Estimated by a model fitted to DFT

We ran surrogate r²SCAN+rVV10 on Ta-ended Ta2B(001) covered by Ir(111) (remark: this method has passed no lab check, and failed one on pairs that react) and found that its work of separation is 6.14 J/m².
We ran surrogate r²SCAN+rVV10 on Sr(111) on LiAlO2(100) (γ-LiAlO2 structure) (remark: this method failed a lab check: a work of adhesion's change between two substrates) and found that its work of separation is 0.36 J/m².